Properties predicted by machine learning for materials that may not exist (not calculations)

| Compound | Symmetry | System | Method | Remark | Result |
|---|---|---|---|---|---|
| CsTe | No. 166 | point defect F_{Te}, Δμ at the growth limit of lowest defect ΔHf | ML-r²SCAN+rVV10 with HSE06 band edges | further charges may be stable | ΔHf (EF = E_VBM + Eg/2) 0.90 eV |
| TmPtSi2 | Cmcm | (111) surface | ML-r2SCAN | - | surface energy per unit area 1.33 J/m^2 |
| SiAg2TeSe2 | Cmc21 | temperature: 300 | ML-r²SCAN+rVV10 | - | direction-averaged phonon thermal conductivity of the isotopically pure crystal at room temperature from the Boltzmann transport equation with r2SCAN 0.37 W/(m K) |
| TiPd49SeS29 | P1 | Pd and S on each other's sites, charge: 0 | ML-r2SCAN | - | close anti-site pair energy 1.90 eV |